ML estimates for materials that may not exist (not calculations)

## MgB₂ (No. 191)
ML-r2SCAN results
average linear thermal expansivity at T = 300 K: 9.0 ×10⁻⁶ K⁻¹

## RbC4O2N2H3S (C2/m)
ML-r²SCAN, quasi-harmonic to first order results
r²SCAN orientation-averaged coefficient of linear thermal expansion at 300 K: 26.4 ×10⁻⁶ K⁻¹

## Zr(CO3)2 (P21/c)
ML-r2SCAN results
average linear thermal expansivity at T = 300 K: 8.8 ×10⁻⁶ K⁻¹

## Zr3Te4 (C2/m)
ML-r²SCAN, quasi-harmonic to first order results
r²SCAN orientation-averaged coefficient of linear thermal expansion at 300 K: 12.3 ×10⁻⁶ K⁻¹

## Sr₄LaV₈O₁₉ (No. 12)
ML-r2SCAN results
average linear thermal expansivity at T = 300 K: 8.7 ×10⁻⁶ K⁻¹

## ZrNbCuC (No. 187)
ML-r²SCAN, quasi-harmonic to first order results
r²SCAN orientation-averaged coefficient of linear thermal expansion at 300 K: 7.8 ×10⁻⁶ K⁻¹

## MnCu₄Al (No. 65)
ML-r2SCAN results
average linear thermal expansivity at T = 300 K: 15.1 ×10⁻⁶ K⁻¹

## Ta₃BeB₃ (No. 63)
ML-r²SCAN, quasi-harmonic to first order results
r²SCAN orientation-averaged coefficient of linear thermal expansion at 300 K: 5.1 ×10⁻⁶ K⁻¹

## NiGaSn (No. 166)
ML-r²SCAN, quasi-harmonic to first order results
r²SCAN orientation-averaged coefficient of linear thermal expansion at 300 K: 15.2 ×10⁻⁶ K⁻¹

## O (P3121)
ML-r²SCAN+rVV10 results
average linear thermal expansivity at T = 300 K: 25.6 ×10⁻⁶ K⁻¹

## Nd₄Sb₃As (No. 215)
ML-r²SCAN+rVV10 results
average linear thermal expansivity at T = 300 K: 9.5 ×10⁻⁶ K⁻¹

## Cd3BeSe4 (I-42m)
ML-r²SCAN, quasi-harmonic to first order results
r²SCAN orientation-averaged coefficient of linear thermal expansion at 300 K: 6.3 ×10⁻⁶ K⁻¹

## Ca₇MgB₁₈C₁₄ (No. 149)
ML-r²SCAN, quasi-harmonic to first order results
r²SCAN orientation-averaged coefficient of linear thermal expansion at 300 K: 5.2 ×10⁻⁶ K⁻¹

## Tc₃Fe₂Si₃ (No. 193)
ML-r²SCAN, quasi-harmonic to first order results
r²SCAN orientation-averaged coefficient of linear thermal expansion at 300 K: 7.3 ×10⁻⁶ K⁻¹

## RaAg₂SnS₄ (No. 4)
ML-r2SCAN results
average linear thermal expansivity at T = 300 K: 14.1 ×10⁻⁶ K⁻¹

## GeSn (No. 154)
ML-r²SCAN, quasi-harmonic to first order results
r²SCAN orientation-averaged coefficient of linear thermal expansion at 300 K: 9.4 ×10⁻⁶ K⁻¹

## Cu₂FeSbO₆ (No. 1)
ML-r²SCAN+U results
average linear thermal expansivity at T = 300 K: 7.4 ×10⁻⁶ K⁻¹

## LaTi₅Ga₄B₂Ir₃ (No. 4)
ML-r2SCAN results
average linear thermal expansivity at T = 300 K: 8.2 ×10⁻⁶ K⁻¹

## ZnCo2SnO6 (R3)
ML-r2SCAN results
average linear thermal expansivity at T = 300 K: 7.0 ×10⁻⁶ K⁻¹

## MgRh₂O₄ (No. 227)
ML-r²SCAN, quasi-harmonic to first order results
r²SCAN orientation-averaged coefficient of linear thermal expansion at 300 K: 4.4 ×10⁻⁶ K⁻¹

## PrNd₂Rh₃Se₃ (No. 194)
ML-r²SCAN, quasi-harmonic to first order results
r²SCAN orientation-averaged coefficient of linear thermal expansion at 300 K: 12.9 ×10⁻⁶ K⁻¹

## Zr9Nb3Al4Ag8 (P-1)
ML-r²SCAN, quasi-harmonic to first order results
r²SCAN orientation-averaged coefficient of linear thermal expansion at 300 K: 10.0 ×10⁻⁶ K⁻¹

## NaRe₃B₄S₄ (No. 191)
ML-r²SCAN, quasi-harmonic to first order results
r²SCAN orientation-averaged coefficient of linear thermal expansion at 300 K: 8.3 ×10⁻⁶ K⁻¹

## MoOs₇ (No. 187)
ML-r2SCAN results
average linear thermal expansivity at T = 300 K: 5.0 ×10⁻⁶ K⁻¹